# ML estimates for known or invented materials (not first-principles results)

Nb11W5 in Pm-3m, Nb migration by the vacancy mechanism, path: the easiest / ML-r2SCAN on a learned potential's paths / migration energy barrier 0.98 eV